Estimates, from a fitted model

For each compound: ML-estimated lattice constant a [Å]; ML-estimated formation enthalpy [eV/atom]; ML-estimated thermal conductivity κ [W m⁻¹ K⁻¹]
YbTiGe (P4/nmm) = 4.022 -0.71 4.8
Cu₈.₂₂₉Pd₁.₄₉₅Ir₀.₁₃Sn₃.₁₄₆ (P6₃/m) = 7.68 -0.17 44
CaAg4As2 (R-3m) = 4.516 -0.31 9
Dy(NbGe)₆ (P6/mmm) = 6.069 -0.57 9
NaLuMo₃O₈ (P3m1) = 6.094 -2.45 4.3
RbGa₆B₆ (Pa-3) = 6.70 -0.07 15
Ru₀.₁₆Au₀.₈₄ (P6₃/mmc) = 4.667 0.16 25
CeFe2Sb2 (I4/mmm) = 4.213 -0.51 3.2
NaPd₂Ge (Fm-3m) = 6.59 -0.49 30
LaAs₄Rh₆ (P-6m2) = 7.28 -0.73 9
CsNiN₂ (P4/mmm) = 4.709 0.00 5.6
Al₆₇Cu₁₈.₈W₁₄.₂ (I4/mmm) = 4.038 -0.20 38
ZrPdGa₃ (I4mm) = 4.257 -0.67 17
HfAl₀.₄Zn₂.₆ (Pm-3m) = 5.004 -0.33 29
Zr₀.₉₅Cr₀.₀₅ReAl (P6₃/mmc) = 5.768 -0.48 9
Cs₂Zn₃SiP₄ (P-3m1) = 4.997 -0.54 2.0
Ba0.4La1.6CoO4 (I4/mmm) = 4.202 -2.94 2.2
CuBa4 (Im-3m) = 6.85 0.00 4.3
Rb2TiC3O9 (P63/m) = 6.41 -2.10 1.8
ZnGa₃Fe₃ (Ia-3d) = 9.06 -0.17 7.7
La3Ge (Pm-3m) = 4.866 -0.56 8.0
Be5Cu (F-43m) = 4.594 -0.11 130
ZrSc₂B₂Ir₅ (P4/mbm) = 9.05 -0.93 17
K2HfCl6 (Fm-3m) = 9.82 -2.27 1.0